crystal, theory, remark, interfacial cleavage energy [J m-2]
OsB2(210)–Sc(0001) interface, ML-r2SCAN+rVV10, this method failed a lab check, 4.51
Y(0001) on CaF2(110) (fluorite structure), ML-r2SCAN+rVV10, this method failed a lab check, 0.87
Co(0001) on SiC(10−10) (4H structure), ML-r2SCAN+rVV10, this method failed a lab check, 3.33
MoSi2(001)–Ni(001) interface, ML-r2SCAN+rVV10, this method failed a lab check, 4.74
SnO2(101)–TiN(001) interface, ML-r2SCAN+rVV10, this method failed a lab check, 2.23
Al3Sc(111) on MoN(10−10) (δ-MoN structure), ML-r2SCAN+rVV10, this method failed a lab check, 2.61
tetragonal zirconia-structured HfO2(001)–Tl(0001) interface, ML-r2SCAN+rVV10, this method failed a lab check, 0.43
Y2SiO5(−111)–Sb(0001) interface, ML-r2SCAN+rVV10, this method failed a lab check, 0.42
Nb-terminated Nb2AlC(0001)–In(101) interface, ML-r2SCAN+rVV10, this method failed a lab check, 3.18
LaScO3(001)–Zn(0001) interface, ML-r2SCAN+rVV10, this method failed a lab check, 0.85
VSi2(11−21)–Pt(111) interface, ML-r2SCAN+rVV10, this method failed a lab check, 4.55
CaO(001)–CuPd(110) interface, ML-r2SCAN+rVV10, this method failed a lab check, 1.11
Fe(110) on LiF(001) (rock salt structure), ML-r2SCAN+rVV10, this method failed a lab check, 0.40
MoSi2(101)–Pt(001) interface, ML-r2SCAN+rVV10, this method failed a lab check, 4.84
MgCO3(10−14)–Ga(010) interface, ML-r2SCAN+rVV10, this method failed a lab check, 0.33
Ti(0001) on MgCO3(10−14) (calcite structure), ML-r2SCAN+rVV10, this method failed a lab check, 1.51
Si-terminated RuSi(111)–Ni(111) interface, ML-r2SCAN+rVV10, this method failed a lab check, 3.70
Ni(111) on W2C(111) (ζ-Fe2N structure), ML-r2SCAN+rVV10, this method failed a lab check, 3.96
Ag(001) on V-ended SrVO3(001) (cubic perovskite structure), ML-r2SCAN+rVV10, this method failed a lab check, 0.97
KTaO3(110)–Ir(111) interface, ML-r2SCAN+rVV10, this method failed a lab check, 0.96
TaC(001)–Fe(110) interface, ML-r2SCAN+rVV10, this method failed a lab check, 3.42
CaMoO4(112)–TiAl(101) interface, ML-r2SCAN+rVV10, this method failed a lab check, 1.71
quartz-structured SiO2(0001)–Na(110) interface, ML-r2SCAN+rVV10, this method failed a lab check, 0.19
NaTaO3(001)–Pd(111) interface, ML-r2SCAN+rVV10, this method failed a lab check, 0.98